Neural-network predictions for known or invented materials (not simulated directly).

ML-r2SCAN+rVV10 with HSE06 band edges run on NbAg3S4 in P-43m, #215, Nb antisite on the Ag site (Nb(Ag)), growth conditions giving the lowest defect formation energy (remark: further charges may be stable) finished: formation energy in the -1 charge state with the Fermi level at the valence band maximum = 5.10 eV
ML-r2SCAN+rVV10 with HSE06 band edges run on BeMg3Te4 in P-43m, #215, native Te interstitial (Te(i)), growth conditions giving the lowest defect formation energy (remark: further charges may be stable) finished: formation energy in the -1 charge state with the Fermi level at the valence band maximum = 4.16 eV
ML-r2SCAN with HSE06 band edges run on Cu4Na2S3 in C2/m, #12, F on the S site (F(S)), growth conditions giving the lowest defect formation energy (remark: further charges may be stable) finished: formation energy in the -1 charge state with the Fermi level at the valence band maximum = 2.36 eV
ML-r2SCAN+rVV10 with HSE06 band edges run on Ca2BaP2 in P-3m1, #164, H in an interstitial position (H(i)), growth conditions giving the lowest defect formation energy (remark: further charges may be stable) finished: formation energy in the -1 charge state with the Fermi level at the valence band maximum = 2.55 eV